Machine-learning estimates for materials that may not exist (not first-principles results)

According to ML-HSE06, a (001)-oriented surface of lanthanum gadolinium oxide (Pnma, #62) (from the bulk band edges) has an ionization energy of 5.85 eV. According to ML-r2SCAN, amorphous Co0.56Cr0.26Bi0.18 alloy (remark: a learned potential made the glass) has a per-atom formation energy of 0.33 eV atom⁻¹.